ML-r²SCAN gives amorphous SiO2/HfO2 with an oxide layer of 50% Al and 50% Ta (remark: a learned potential made the glass; this method failed a lab check; the HfO2 is largely crystalline) a threshold voltage shift of 0.065 V.
ML-r²SCAN on a learned potential's paths predicts that S vacancy hopping in Mg$_2$Hg$_2$SbAs$_2$S (Fddd) (path: the easiest) has a diffusion energy barrier of 1.93 eV.